Machine-learning estimates, not calculations

compound	space group	case	method	result
ferroelectric orthorhombic hafnium dioxide	-	defect pair of interstitial Cr and Si substituting for Hf	ML-HSE06	complex binding energy for Fermi level at the conduction band minimum (> 0 is attractive) 0.17 eV
α-aluminium oxide	-	defect pair of Be substituting for Al and Be substituting for Al	ML-predicted HSE06	complex binding energy for Be<sub>Al</sub><sup>0</sup> + Be<sub>Al</sub><sup>0</sup> → (Be<sub>Al</sub>–Be<sub>Al</sub>)<sup>0</sup> (> 0 is attractive) 0.83 eV
wurtzite aluminum nitride	-	defect pair of La substituting for Al and Ca substituting for Al	ML-HSE06	complex binding energy for Ca<sub>Al</sub><sup>0</sup> + La<sub>Al</sub><sup>0</sup> → (Ca<sub>Al</sub>–La<sub>Al</sub>)<sup>0</sup> (> 0 is attractive) 0.2 eV
wurtzite gallium(III) nitride	#186	defect pair of Ti substituting for Ga and P substituting for Ga	estimated HSE06	complex binding energy for P<sub>Ga</sub><sup>0</sup> + Ti<sub>Ga</sub><sup>0</sup> → (P<sub>Ga</sub>–Ti<sub>Ga</sub>)<sup>0</sup> (> 0 is attractive) 0.56 eV
diamond cubic Si	Fd-3m	Ga on Si's site next to Se on Si's site	ML-HSE06	complex binding energy for Fermi level in the middle of the gap (> 0 is attractive) 1.38 eV
alpha-quartz silicon dioxide	#154	defect pair of Zr substituting for Si and Sr substituting for Si	estimated HSE06	complex binding energy for Sr<sub>Si</sub><sup>2+</sup> + Zr<sub>Si</sub><sup>0</sup> → (Sr<sub>Si</sub>–Zr<sub>Si</sub>)<sup>2+</sup> (> 0 is attractive) 0.71 eV